ML estimates for known or invented materials.

We ran ML-DFT (r2SCAN) on AuAg2 (space group Pnnm) and found that its reflectance at a wavelength of 633 nm is 93.0 %.

We ran ML-DFT (r2SCAN) on FePt₂Se₅ (space group C2/c) and found that its bulk-to-shear modulus ratio is 2.26.

We ran ML-DFT (r2SCAN) on Mg4TeSe2S (space group R3m) and found that its energy separation ΔE to the next valence band is 0.009 eV.

When Hg₁₈GeTe₂₀ (space group P-42m) is calculated with ML-hybrid DFT (HSE06), the predicted E_gap with SO coupling is 0.03 eV.

We ran ML-DFT (r2SCAN) on Ti₅Mo₂Rh (space group Pbam) and found that its imaginary part of the interband dielectric function at 0.5 eV is 100.

We ran ML-DFT (r2SCAN) on CaMgRh₅As₂ (space group P4/mmm) and found that its minimum unscreened plasma frequency is 3.39 eV.

When Mg2ZrZn3 (space group C2) is calculated with ML-DFT (r2SCAN), the imaginary part of the interband dielectric function at 1.25 eV is 35.3.

We ran ML-DFT (r2SCAN) on SrCa7Mn15BeP16 (space group P3m1) and found that its highest magnetic moment on any atom is 4.0 Bohr magnetons.

We ran ML-DFT (r2SCAN) on Sc₂RuNi₃Si₄ (space group F-43m) and found that its D(EF) is 0.365 per eV per atom.

We ran ML-DFT (r2SCAN) on BaMg2S4 (space group Fddd) and found that its birefringence is 0.080.

We ran ML-DFT (r2SCAN) on Ti3Mn2BMo2C5 (space group R3m) and found that its imaginary part of the interband dielectric function at 0.75 eV is 41.0.

We ran ML-r²SCAN+U on SrCo(CO₃)₂ (space group R-3) and found that its elastic constant C13 is 66 GPa.